Output of a DFT surrogate for real and hypothetical materials (not calculations)

1. amorphous Sr0.8Ta0.2O1.3 deposited on Si: ML-r2SCAN with hybrid band edges (remark: a learned potential made the glass; this method failed a lab check) conduction band offset (barrier for electrons) 1.12 eV